{"formula": "PbTi3O7", "sg": "P21/m", "case": "Se on Ti's site", "xc": "ML-HSE06", "remark": "further charges may be stable", "transition level above valence band (0/-1) [eV]": 2.5}
{"formula": "Ce3MgInS7", "sg": "P6_3, hexagonal", "xc": "ML-r2SCAN", "predicted band gap [eV]": 0.9}
{"formula": "YMo2N3", "sg": "C2/m, monoclinic", "xc": "ML-r2SCAN", "shear modulus [GPa]": 151}
{"formula": "Al2Ge3O9", "sg": "P63/m", "xc": "ML-r2SCAN", "static dielectric constant": 6.4}
{"formula": "Hf4CuInC2", "sg": "P-6m2", "xc": "ML-r2SCAN", "resistivity at 300 K [μΩ cm]": 31}
{"formula": "CaGe/ZnSe(001) interface", "xc": "ML-r2SCAN", "interface energy [J/m²]": -1.3}
{"formula": "(10-11) SiSeF8 surface", "sg": "P3, trigonal", "case": "from the bulk band edges", "xc": "ML-r2SCAN", "ionization potential [eV]": 9.7}
{"formula": "RbNdP4O12", "sg": "P2_1/c, monoclinic", "case": "absolute temperature 300 K", "xc": "ML-r2SCAN", "isotopically pure lattice thermal conductivity [W/(m K)]": 1.2}